Estimates for ideal, clean interfaces

ML-r2SCAN+rVV10 run on WSi₂(001)–Al(111) interface (remark: this method has passed no lab check, and failed one on pairs that react) finished: work of separation = 2.51 J m⁻²
ML-r2SCAN+rVV10 run on hexagonal Hf₅Si₃(101̄0) on cubic BP(110) (remark: this method failed a lab check: work of separation) finished: work of separation = 3.75 J m⁻²
ML-r2SCAN+rVV10 run on Ce(111) on TiB(101) (FeB structure) (remark: this method has passed no lab check, and failed one on pairs that react) finished: work of separation = 3.5 J m⁻²
ML-r2SCAN+rVV10 run on tetragonal Mo₃B₂(201) on trigonal Ag₂F(011̄1) finished: work of separation = 2.43 J m⁻²
ML-r2SCAN+rVV10 run on tetragonal Bi₂O₂Se(112) on tetragonal BaMoO₄(101) finished: work of separation = 0.64 J m⁻²
ML-r2SCAN+rVV10 run on half-Heusler LiZnN(110) on orthorhombic Ca₂Ge(100) finished: work of separation = 1.38 J m⁻²
ML-r2SCAN+rVV10 run on cubic YB₆(110) on pyrite-type PtAs₂(100) (remark: this method failed a lab check: work of separation) finished: work of separation = 2.06 J m⁻²
ML-r2SCAN+rVV10 run on 1T-PtTe₂(0001) on tetragonal CuAl₂(110) finished: work of separation = 0.86 J m⁻²
ML-r2SCAN+rVV10 run on Fm-3m RbCl(100) on I23 Bi12GeO20(100) finished: work of separation = 0.42 J m⁻²
ML-r2SCAN+rVV10 run on Fm-3m Ag(100) on Pm-3m Sc3InN(100) finished: work of separation = 2.13 J m⁻²
ML-r2SCAN+rVV10 run on NbSi₂(0001)–Be(0001) interface (remark: this method has passed no lab check, and failed one on pairs that react) finished: work of separation = 3.01 J m⁻²
ML-r2SCAN+rVV10 run on YB-terminated YB₂(112̄1)–Au(001) interface (remark: this method has passed no lab check, and failed one on pairs that react) finished: work of separation = 2.71 J m⁻²